Estimates from a network trained on simulations:

[ML-r2SCAN+rVV10] melt-quenched amorphous Co (mass density 2.799 g cm⁻³) (remark: a learned potential made the glass): formation energy = 0.28 eV/atom
[ML-HSE06+SOC] In₀.₄₃₇₅Al₀.₃₇₅Ga₀.₁₈₇₅P/GaSb₀.₉₃₇₅As₀.₀₆₂₅ heterojunction grown on InP(001) (remark: this method failed a lab check): hole barrier from the first layer into the second = -1.24 eV
[ML-r2SCAN] ZnCu7As7PF48 [P-1]: electronic permittivity = 2.38
[ML-r2SCAN+rVV10 with HSE06 band edges] hexagonal tungsten mononitride (0001) deposited on cubic barium fluoride (111), fit 2 (remark: this method failed a lab check): electron barrier = 2.69 eV